Surrogate-model predictions

We ran surrogate HSE06 on boron replacing a carbon atom paired with an iron atom at an interstitial site in 3C-SiC and found that its Fermi-level-dependent binding energy at mid-gap is 1.34 eV.
We ran surrogate HSE06 on a complex of Al occupying one Zr site and one Be atom in place of a host Si atom at nearest-neighbour separation in zircon, ZrSiO4 and found that its stabilization energy of the pair in Al_Zr(-1) + Be_Si(0) → Al_Zr–Be_Si(-1) is 0.82 eV.
When Mg on Al's site next to interstitial C in θ-Al2O3 is calculated with surrogate HSE06, the complex binding energy, Mg_Al(-1) + C_i(+1) → Mg_Al–C_i(0) is 0.85 eV.
We ran estimated HSE06 on the Y_Hf-Be_i pair in polar orthorhombic HfO2 and found that its pair binding energy (Y_Hf(-1) + Be_i(-2) → Y_Hf–Be_i(-3)) is 0.05 eV.
We ran estimated HSE06 on the Sn_Si-Zn_Si pair in α-quartz SiO2 and found that its binding energy (Fermi level at the valence band's top) is 0.35 eV.
We ran ML-HSE06 on the 1NN complex of the B-on-Ga substitution with Cl on the N sublattice in wurtzite GaN (P63mc) and found that its binding energy for E_F pinned at mid-gap is 1.06 eV.
We ran ML-hybrid DFT (HSE06) on a pair made of vanadium in an interstitial position and an arsenic-for-nitrogen substitution in wurtzite AlN (P6_3mc, #186) and found that its complex binding energy ((As_N–vanadium_i)^{+2} formed from As_N^{0} + vanadium_i^{+2}, positive = bound) is 0.58 eV.
When the F_O-Ge_Mg pair in rock-salt MgO is calculated with ML-estimated HSE06, the charge-neutral pair binding energy is 1.47 eV.
When the Ti_B substitutional defect paired with W on the B sublattice at nearest-neighbour distance in h-BN (P63/mmc) is calculated with surrogate HSE06, the binding energy (positive if they attract) (Ti_B(-1) + W_B(0) → Ti_B–W_B(-1)) is 1.53 eV.
When In substituting for Zn next to Se at a site normally held by O in wurtzite ZnO is calculated with ML-estimated HSE06, the binding energy (positive if they attract) (Fermi level at mid-gap) is -0.08 eV.
When Sn substituting for Si and one I atom in place of a host Si atom side by side in diamond cubic Si (Fd-3m) is calculated with ML-HSE06, the binding energy (positive if they attract) (I_Si(0) + Sn_Si(0) → I_Si–Sn_Si(0)) is 0.2 eV.
We ran ML-estimated HSE06 on one Ta atom in place of a host Si atom immediately neighbouring C on the N sublattice in β-Si3N4 and found that its binding energy of the 0 complex is 1.06 eV.
When a single F interstitial and P on the O sublattice on neighbouring sites in zircon-type HfSiO4 is calculated with ML-estimated HSE06, the binding energy for all-neutral constituents is 3.2 eV.
We ran estimated HSE06 on the Cd_Ga substitutional defect next to Mo occupying one Ga site in beta-Ga2O3 (C2/m) and found that its pair binding energy at total charge +1 is 0.91 eV.
We ran ML-predicted HSE06 on S on the N site beside C replacing an O atom in orthorhombic Si2N2O and found that its defect-pair binding energy for C_O(0) + S_N(+1) → C_O–S_N(+1) is 0.37 eV.
We ran surrogate HSE06 on a Be_Ga substitution next to substitutional Y on the Ga sublattice in zinc-blende GaAs (F-43m) and found that its binding energy (positive if they attract) (Fermi level at the valence band's top) is 0.13 eV.